Approximate values from a learned model for known or invented materials:

Q: What does ML-r2SCAN with HSE06's shift give for amorphous (SiO2)0.773(Na2O)0.172(B2O3)0.055 (remark: a learned potential made the glass; this method failed a lab check)?
A: The predicted Tauc gap is 6.25 eV.

Q: What does ML-r2SCAN meta-GGA give for amorphous Al0.59Ta0.41O1.057N0.569 (remark: a learned potential made the glass)?
A: The static dielectric constant is 14.8.

Task: estimate the ML-r2SCAN meta-GGA result for TiBi (P63/mmc).
Answer: plasma frequency 2.05 eV

Q: What does ML-r2SCAN meta-GGA give for a neutral Nb vacancy defect in Os2Ti12Nb2Ta2Ca (Cmmm, No. 65) (Nb-rich)?
A: The formation energy is 2.31 eV.

Task: estimate the ML-r2SCAN meta-GGA result for a neutral O vacancy defect in IrInAlO6 (P321, No. 150) (O-rich).
Answer: formation energy 2.87 eV

Task: estimate the ML-r2SCAN with HSE06 band edges result for Sn on Al's site in ZnAl2SnP4 (I-42m) (in the growth that favours it most) (remark: further charges may be stable).
Answer: formation energy with Fermi level in mid gap 0.14 eV

Q: What does ML-r2SCAN meta-GGA give for PtLa5Ge2 (P63/m, No. 176)?
A: The formation energy is -0.86 eV/atom.

Task: estimate the ML-r2SCAN meta-GGA result for the (30-31) face of GaCuTi6 (P-6m2, No. 187).
Answer: surface energy 2.02 J/m2